AlAs$_{1-x}$P$_{x}$ (x = 0.375)/In$_{0.125}$Al$_{0.4375}$Ga$_{0.4375}$As heterojunction, pseudomorphic on In$_{0.75}$Ga$_{0.25}$P(110)
functional: ML-HSE06 + spin-orbit coupling
remark: this method failed a lab check
barrier height for electrons going from the first layer to the second layer: 0.09 eV

In$_{0.5625}$Al$_{0.4375}$As$_{0.9375}$Sb$_{0.0625}$/Zn$_{x}$Cd$_{1-x}$Se (x = 0.5) heterojunction, pseudomorphic on InP(001)
functional: ML-HSE06 + spin-orbit coupling
remark: this method failed a lab check
barrier height for electrons going from the first layer to the second layer: -0.20 eV

Al0.75Ga0.25As0.5625P0.4375/In0.25Al0.75P on GaAs(001)
functional: ML-HSE06 + spin-orbit coupling
remark: this method failed a lab check
barrier height for electrons going from the first layer to the second layer: -0.13 eV

Al$_{0.375}$Ga$_{0.625}$As$_{0.4375}$P$_{0.5625}$/GaAs heterojunction, pseudomorphic on GaP(001)
functional: ML-HSE06 + spin-orbit coupling
remark: this method failed a lab check
barrier height for electrons going from the first layer to the second layer: 0.13 eV

Zn0.0625Cd0.9375Te/CdTe on MgTe(001)
functional: ML-HSE06 + spin-orbit coupling
remark: this method failed a lab check
barrier height for electrons going from the first layer to the second layer: -0.02 eV

Al$_{0.125}$Ga$_{0.875}$As$_{0.8125}$P$_{0.1875}$/Al$_{x}$Ga$_{1-x}$P (x = 0.1875) heterojunction, pseudomorphic on InSb$_{0.0625}$P$_{0.9375}$(001)
functional: ML-HSE06 + spin-orbit coupling
remark: this method failed a lab check
barrier height for electrons going from the first layer to the second layer: -0.03 eV

Al0.625Ga0.375As/AlAs on Si(001)
functional: ML-HSE06 + spin-orbit coupling
remark: this method failed a lab check
barrier height for electrons going from the first layer to the second layer: -0.18 eV

Si0.28125Ge0.71875/Zn0.25Mg0.75S0.875Te0.125 on Si0.3125Ge0.6875(001)
functional: ML-HSE06 + spin-orbit coupling
remark: this method failed a lab check
barrier height for electrons going from the first layer to the second layer: 0.23 eV

InP/In$_{x}$Al$_{1-x}$As (x = 0.5) heterojunction, pseudomorphic on GaAs(001)
functional: ML-HSE06 + spin-orbit coupling
remark: this method failed a lab check
barrier height for electrons going from the first layer to the second layer: 0.29 eV

Hg$_{0.1875}$Zn$_{0.25}$Cd$_{0.4375}$Mg$_{0.125}$Te/Zn$_{x}$Cd$_{1-x}$Te (x = 0.1875) heterojunction, pseudomorphic on Hg$_{0.625}$Mg$_{0.375}$Te(001)
functional: ML-HSE06 + spin-orbit coupling
remark: this method failed a lab check
barrier height for electrons going from the first layer to the second layer: 0.12 eV

In$_{0.6875}$Al$_{0.3125}$As$_{0.5625}$P$_{0.4375}$/Zn$_{x}$Mg$_{1-x}$Se (x = 0.4375) heterojunction, pseudomorphic on InAs(110)
functional: ML-HSE06 + spin-orbit coupling
remark: this method failed a lab check
barrier height for electrons going from the first layer to the second layer: 0.42 eV

AlSb/ZnS$_{1-x}$Te$_{x}$ (x = 0.9375) heterojunction, pseudomorphic on GaSb(001)
functional: ML-HSE06 + spin-orbit coupling
remark: this method failed a lab check
barrier height for electrons going from the first layer to the second layer: -0.05 eV

In0.1875Al0.1875Ga0.625N/Al0.6875Ga0.3125N on In0.125Ga0.875N(0001)
functional: ML-HSE06 + spin-orbit coupling
remark: this method failed a lab check
barrier height for electrons going from the first layer to the second layer: 1.03 eV

Al$_{0.0625}$In$_{0.9375}$As$_{0.1875}$Sb$_{0.8125}$/Zn$_{0.5}$Cd$_{0.5}$Se$_{0.6875}$Te$_{0.3125}$ heterojunction, pseudomorphic on In$_{0.75}$Al$_{0.25}$As(001)
functional: ML-HSE06 + spin-orbit coupling
remark: this method failed a lab check
barrier height for electrons going from the first layer to the second layer: 0.00 eV

Al$_{x}$Ga$_{1-x}$N (x = 0.0625)/In$_{x}$Ga$_{1-x}$N (x = 0.25) heterojunction, pseudomorphic on GaN(10−10)
functional: ML-HSE06 + spin-orbit coupling
remark: this method failed a lab check
barrier height for electrons going from the first layer to the second layer: -0.66 eV

In$_{0.0625}$Al$_{0.5625}$Ga$_{0.375}$N/In$_{x}$Al$_{1-x}$N (x = 0.0625) heterojunction, pseudomorphic on Al$_{0.1875}$Ga$_{0.8125}$N(0001)
functional: ML-HSE06 + spin-orbit coupling
remark: this method failed a lab check
barrier height for electrons going from the first layer to the second layer: 0.55 eV